Estimates, from a fitted model

ML-estimated bandgap [electron volts]:
CsY0.8Mg0.2Te3O8 3.59
Li1.8Ag0.2Ga2SnSe6 (No. 43) 2.14
Ba2Ca0.66Be0.34TeO6 4.25
Ag2ZnGeS0.7Se3.3 1.78
BiTe0.95BrO0.05 0.59
Ga0.95In0.05Ti4S8 0.39
Co2C7Br4N5 3.44
holmium thallium selenide HoTlSe2 1.50
lanthanum scandium chloride La0.8Sc0.2Cl3 6.28
K2CuBr2Cl2 1.84
PbS0.92Te0.08 0.48
Rb2ZnGe2Se6 (No. 140) 2.15
Cd6PS5Cl 2.10
potassium thallium cadmium sulfide KTlCdS2 2.36
Hf0.19Ge0.81Se2 1.50
Ba2Zn0.1Cd0.1B2S5.2 3.42
CrNb2TaCa2O11 2.66
Sn0.75Si0.25S2 2.61
copper gallium nitride Cu3Ga0.25N0.75 (No. 221) 1.11
PPd0.8Os0.2S 1.16
Rb2SiCl6 5.44
BSb0.06As0.94 1.71
Ca3Ti2O5F4 3.57
S0.95Se0.05 2.56
Lu2Te4S11 1.49
AgBi0.96Y0.04W2O8 2.95
rubidium thallium telluride RbTlTe2 0.82
In0.6Ga0.4As0.32P0.68 1.54
In2LiAsS7 2.59
Rb0.8K0.2YTe2O6 3.69
thallium copper indium telluride Tl0.85Cu0.15InTe2 0.81
Cs3Ga2Br9 4.00